Machine-learning estimates for real and hypothetical materials

ML-r2SCAN meta-GGA run on Cs2BHSeO (P-1) finished: formation energy from the elements = -1.39 eV atom⁻¹
ML-DFT (PBEsol) run on Ca4Ag3P3I2 (R3m) finished: formation energy from the elements = -0.92 eV atom⁻¹
ML-r2SCAN meta-GGA run on TbPdPtFe (F-43m, #216) finished: formation energy from the elements = -0.59 eV atom⁻¹
ML-r2SCAN meta-GGA run on Mg₂CuZn₃Sn₄ (P-4m2, #115) finished: formation energy from the elements = 0.01 eV atom⁻¹
ML-r2SCAN meta-GGA run on CoFe₂N₃ (Imm2, #44) finished: formation energy from the elements = -0.03 eV atom⁻¹
ML-r2SCAN+rVV10 run on Sr2Ta2O7 (Cmc21) finished: formation energy from the elements = -3.39 eV atom⁻¹
ML-HSE06 hybrid DFT run on Li2CaSi3Sb2Te5S4 (I-42m) finished: formation energy from the elements = -0.67 eV atom⁻¹
ML-r2SCAN meta-GGA run on NaSr₂Pd (C2/m, #12) finished: formation energy from the elements = -0.31 eV atom⁻¹
ML-HSE06 hybrid DFT run on Nd₂Zn₂SbPO₂ (P2/m, #10) finished: formation energy from the elements = -1.85 eV atom⁻¹
ML-r2SCAN meta-GGA run on ScPd₆Sb₂ (C2/m, #12) finished: formation energy from the elements = -0.58 eV atom⁻¹
ML-r2SCAN meta-GGA run on NpBi3 (Pm-3m) finished: formation energy from the elements = -0.34 eV atom⁻¹
ML-r2SCAN meta-GGA run on Cr₂Zn₁₇ (R-3m, #166) finished: formation energy from the elements = 0.00 eV atom⁻¹
ML-r2SCAN+rVV10 run on SrZr₃CS₅ (Pbam, #55) finished: formation energy from the elements = -1.77 eV atom⁻¹
ML-r2SCAN meta-GGA run on Ni₅Ge₄Cu (C2/m, #12) finished: formation energy from the elements = -0.19 eV atom⁻¹
ML-HSE06 hybrid DFT run on PrAsSe₄ (C2/c, #15) finished: formation energy from the elements = -0.91 eV atom⁻¹